Surrogate-model predictions for materials that may not exist.

When amorphous Zn33Sn30Ag23Zr14 oxide is calculated with ML-r²SCAN with HSE06's shift (remark: a learned potential made the glass; this method failed a lab check), the refractive index (633 nm) is 2.133.
We ran ML-r²SCAN with HSE06's shift on amorphous BHfBaSiOxNy (B:Hf:Ba:Si = 50:36:8:6, O:N = 86:14) (remark: a learned potential made the glass; this method failed a lab check) and found that its refractive index (633 nm) is 1.843.
When amorphous B23C77 (2.933 g/cm3) is calculated with ML-r²SCAN with HSE06's shift (remark: a learned potential made the glass; this method failed a lab check), the refractive index (633 nm) is 3.07.
We ran ML-r²SCAN with HSE06's shift on amorphous Si0.69Ba0.22K0.09O1.645 (remark: a learned potential made the glass; this method failed a lab check) and found that its refractive index (633 nm) is 1.568.
We ran ML-r²SCAN with HSE06's shift on amorphous Si54Ca20Mg16B10 oxide (remark: a learned potential made the glass; this method failed a lab check) and found that its refractive index (633 nm) is 1.572.
When a-Hf20.6Ti6Al4.6Sr4.3O64.5 is calculated with ML-r²SCAN with HSE06's shift (remark: a learned potential made the glass; this method failed a lab check), the refractive index (633 nm) is 2.036.
When amorphous SiBAlZrOxNy (Si:B:Al:Zr = 56:27:9:8, O:N = 59:41) is calculated with ML-r²SCAN with HSE06's shift (remark: a learned potential made the glass; this method failed a lab check), the refractive index (633 nm) is 1.767.
When a-Si22.4La12.1B1.1O64.5 is calculated with ML-r²SCAN with HSE06's shift (remark: a learned potential made the glass; this method failed a lab check), the refractive index (633 nm) is 1.708.
We ran ML-r²SCAN with HSE06's shift on amorphous N11Ti89 (2.264 g/cm3) (remark: a learned potential made the glass; this method failed a lab check) and found that its refractive index (633 nm) is 2.543.
When amorphous Si–B–N–H (55 at.% Si, 6 at.% B, 23 at.% N and 16 at.% H, 2.071 g/cm3) is calculated with ML-r²SCAN with HSE06's shift (remark: a learned potential made the glass; this method failed a lab check), the refractive index (633 nm) is 3.03.
When amorphous In0.58Te0.19Ta0.14La0.09O1.735 is calculated with ML-r²SCAN with HSE06's shift (remark: a learned potential made the glass; this method failed a lab check), the refractive index (633 nm) is 2.087.
When amorphous P0.46Si0.31B0.23O2.115 is calculated with ML-r²SCAN with HSE06's shift (remark: a learned potential made the glass; this method failed a lab check), the refractive index (633 nm) is 1.505.
When amorphous Y49Hf37Sc14 oxynitride with 20% N is calculated with ML-r²SCAN with HSE06's shift (remark: a learned potential made the glass; this method failed a lab check), the refractive index (633 nm) is 2.172.
We ran ML-r²SCAN with HSE06's shift on amorphous WBOxNy (W:B = 74:26, O:N = 59:41) (remark: a learned potential made the glass; this method failed a lab check) and found that its refractive index (633 nm) is 2.289.
We ran ML-r²SCAN with HSE06's shift on amorphous Mn93Si7 oxide (remark: a learned potential made the glass; this method failed a lab check) and found that its refractive index (633 nm) is 2.022.
When amorphous Si0.69W0.31O2.31 is calculated with ML-r²SCAN with HSE06's shift (remark: a learned potential made the glass; this method failed a lab check), the refractive index (633 nm) is 1.624.